Surrogate-model predictions

We ran ML-predicted HSE06 on substitutional C on the In site immediately neighbouring a single Sn atom replacing In in bixbyite In2O3 and found that its defect-pair binding energy for C_In(+1) + Sn_In(+1) → C_In–Sn_In(+2) is 0.02 eV. When an interstitial Cr atom paired with one Be atom in an interstitial position at nearest-neighbour distance in α-Al2O3 is calculated with surrogate HSE06 (remark: shallow levels aren't counted), the energy of the 0/-1 transition above the valence band top is 7.64 eV. When the nearest-neighbour pair of interstitial Li and one W atom in place of a host Hf atom in monoclinic HfO2 is calculated with ML-estimated HSE06 (remark: shallow levels aren't counted), the transition level above valence band (+3/+2) is 2.63 eV. We ran ML-predicted HSE06 on Na on Ti's site next to interstitial Cl in anatase TiO2 and found that its binding energy when E_F lies at the host's own trapped hole's level is 0.31 eV. When Ca on Ge's site next to N on O's site in rutile GeO2 is calculated with estimated HSE06, the charge-conserving binding energy for Ca_Ge(0) + N_O(+4) → Ca_Ge–N_O(+4) is 3.53 eV. We ran ML-estimated r2SCAN on vacancy-mediated Si diffusion in GaP (space group F-43m) (zinc-blende, on Ga's site, paired with a vacancy of Ga, charge -2) and found that its rate-limiting migration barrier is 2.53 eV. We ran ML-predicted HSE06 on Cl on C's site next to Te on Si's site in 3C-SiC and found that its binding energy in the neutral charge state is 0.78 eV. When an interstitial Fe atom and a single N atom replacing Si on neighbouring sites in silicon is calculated with surrogate HSE06, the binding energy when E_F lies at the valence band's top is 0.55 eV.